Estimates, from a fitted model

Columns: ML-estimated polycrystalline bulk modulus [gigapascals]; ML-estimated enthalpy of formation ΔH_f [eV per atom]; ML-estimated volume per atom [Å³]; ML-estimated Debye temperature θ_D [K]; ML-estimated total thermal conductivity [W/(m K)]
intermetallic Mn2.37Sn1.63: 64 -0.09 17.56 306 6.4
intermetallic LaMnNb [P63/mmc]: 70 0.00 22.0 203 3.17
manganese iron chromium oxide Mn0.98Fe0.402Cr1.608O4 [Fd-3m]: 184 -2.2 10.71 551 6.5
Zr2SbS: 119 -1.3 20.5 326 13.6
Mn2ZrO4.8Se1.2: 99 -2.2 13.86 380 2.33
cesium aluminum oxide Cs2Al4O7: 77 -3.1 15.28 412 2.47
tantalum antimonide Ta3.13Sb0.87: 191 -0.19 18.39 261 7.8
C2K0.4Na1.6O6Sr: 46.8 -2.2 12.95 377 1.30
intermetallic VFe2: 203 -0.12 11.98 494 15.7
barium carbide Ba2C3 [C2/m]: 36.2 -0.17 23.6 194 2.46
silver nickel selenide AgNiSe2: 72 -0.24 18.62 197 5.8
calcium hafnium fluoride CaHfF6: 44.6 -4.1 18.38 300 4.52
cesium magnesium hydride Cs7Mg2H11: 10.2 -0.33 25.5 170 1.43
ScSn2F7: 22.6 -3.1 16.40 231 1.14
SrMnPO0.96F0.04: 70 -1.9 17.59 331 2.92
Li3Sb0.98As0.02 [Fm-3m]: 29.0 -0.71 17.88 361 3.04